Properties predicted by machine learning for materials that may not exist (not simulated directly):

1. non-crystalline GeSeS (atomic ratio Ge:Se:S = 18:69:13): ML-r²SCAN+D3 (remark: a learned potential made the glass) estimated band gap excluding tail states 1.8 eV
2. amorphous As16Se56Te28: ML-r²SCAN+D3 (remark: a learned potential made the glass) estimated band gap excluding tail states 1.2 eV
3. non-crystalline SbS (atomic ratio Sb:S = 36:64): ML-r²SCAN+D3 (remark: a learned potential made the glass) estimated band gap excluding tail states 1.7 eV
4. non-crystalline Si–Sc–Y–Ta–O–N (21.5 at.% Si, 11.5 at.% Sc, 2.7 at.% Y, 2.7 at.% Ta, 42.5 at.% O and 19.1 at.% N): ML-r2SCAN (remark: a learned potential made the glass) estimated Eg including tail states 3.1 eV
5. non-crystalline GeSbSe (atomic ratio Ge:Sb:Se = 23:20:57): ML-HSE06 (remark: a learned potential made the glass) estimated band gap excluding tail states 1.9 eV
6. amorphous Ta42Si38Sc17Y3 oxynitride with 23% N: ML-HSE06 (remark: a learned potential made the glass) estimated Eg including tail states 3.8 eV
7. non-crystalline GaGeSiS (atomic ratio Ga:Ge:Si:S = 10:33:10:47): ML-HSE06 (remark: a learned potential made the glass) estimated band gap excluding tail states 2.1 eV
8. amorphous Ge24Te23Ga10S43: ML-HSE06 (remark: a learned potential made the glass) estimated band gap excluding tail states 1.9 eV